Calculated results with some random noise added

We ran approximate HSE06 hybrid DFT on the C_Ga-C_N associate in wurtzite GaN (space group P63mc) and found that its binding energy Eb (positive if bound) for neutral pair from neutral constituents is 4.12 eV.
We ran approximate HSE06 hybrid DFT on C on O's site next to Y on Zr's site in HfZrO4 (space group Pc) (an ordered alloy) and found that its (1-/2-) charge transition level above the VBM is 3.47 eV.
When Si_Hf in m-HfO2 is calculated with approximate HSE06 hybrid DFT (remark: some electrons of Si_Hf(-2) may be the host's own), the (1-/2-) charge transition level above the VBM is 4.81 eV.
When V_Si in diamond cubic Si is calculated with approximate HSE06 hybrid DFT, the (1+/0) charge transition level above the VBM is 0.23 eV.
When the Mg_Si-Si_C associate in 4H-SiC is calculated with approximate HSE06 hybrid DFT, the (1-/2-) charge transition level above the VBM is 2.33 eV.
When the Al_Zn-N_Se associate in zincblende ZnSe (space group F-43m) is calculated with approximate HSE06 hybrid DFT, the binding energy Eb (positive if bound) for neutral pair from neutral constituents is 3.71 eV.
We ran approximate r2SCAN meta-GGA on Si_i migration in rhombohedral LaAlO3 (space group R-3c) (q=0) (remark: r2SCAN's barrier changed by -0.34 eV from the smaller supercell to the larger, so it may not be converged in the cell's size) and found that its Em (3D) is 1.63 eV.
When Hf on Al's site next to Sc on Al's site in wurtzite AlN (space group P63mc) is calculated with approximate HSE06 hybrid DFT, the binding energy Eb (positive if bound) for p-type limit, EF = Ev is -0.01 eV.